Surrogate-model predictions (not simulated directly).

crystal	method	remark	n-type Schottky barrier height [eV]
TiSe₂/monolayer SnS₂ contact	ML-r²SCAN+rVV10 with HSE06 band edges	this method failed a lab check	0.51
Al (100)/monolayer HfSe₂ contact	ML-r²SCAN+rVV10 with HSE06 band edges	this method failed a lab check	0.26
Tl (0001)/monolayer antimonene contact	ML-r²SCAN+rVV10 with HSE06 band edges	this method failed a lab check	0.55
monolayer BiOI on Pt(110)	ML-r²SCAN+rVV10 with HSE06 band edges	this method failed a lab check	-0.31
NbN (100)/monolayer ZrSe₃ contact	ML-r²SCAN+rVV10 with HSE06 band edges	this method failed a lab check	0.30
monolayer α-In2Se3 (tetrahedral In down) on Al(111)	ML-r²SCAN+rVV10 with HSE06 band edges	this method failed a lab check	0.22
monolayer SnO on TaS2	ML-r²SCAN+rVV10 with HSE06 band edges	this method failed a lab check	3.28
Au (100)/monolayer Bi₂Se₃ contact	ML-r²SCAN+rVV10 with HSE06 band edges	this method failed a lab check	-0.71
monolayer SnS on In(001)	ML-r²SCAN+rVV10 with HSE06 band edges	this method failed a lab check	0.81
TaC (100)/monolayer WSi₂N₄ contact	ML-r²SCAN+rVV10 with HSE06 band edges	this method failed a lab check	0.39
monolayer MoS2 on Ru(11-20)	ML-r²SCAN+rVV10 with HSE06 band edges	this method failed a lab check	0.95
monolayer HfS2 on WSi2(110)	ML-r²SCAN+rVV10 with HSE06 band edges	this method failed a lab check	0.30
Ru (0001)/monolayer α-In₂Se₃ (octahedral In down) contact	ML-r²SCAN+rVV10 with HSE06 band edges	this method failed a lab check	-0.34
W (100)/monolayer PbI₂ contact	ML-r²SCAN+rVV10 with HSE06 band edges	this method failed a lab check	1.17
Nb₂CS₂/monolayer SnSe contact	ML-r²SCAN+rVV10 with HSE06 band edges	this method failed a lab check	1.57
Zn (10-10)/monolayer SnS contact	ML-r²SCAN+rVV10 with HSE06 band edges	this method failed a lab check	0.94